Ge2Mo2Sc [I4/mmm, no. 139]; ML-r2SCAN; plasma frequency: 3.9 eV
Co4Cu15PoRu8Se2 [Pnma]; ML-r2SCAN; plasma frequency: 2.5 eV